A fitted model's guesses (not calculations).

Ag2CdSiS4 [Pmn21] by ML-r²SCAN, without spin-orbit coupling, averaged at 300 K, over all directions → average hole effective mass 1.13 m_e
magnesium cadmium tin arsenide Mg4Cd2Sn5As12 [#62] by ML-r²SCAN+rVV10 (remark: without LO-TO splitting) → highest Γ-point phonon frequency 291 cm-1
Sr2Ag2TeSN3F11 [P-1] by ML-DFT-r2SCAN → high-frequency relative permittivity 2.58
Ag3AuZn2 intermetallic [#12] by ML-DFT-r2SCAN → incompressibility 110 GPa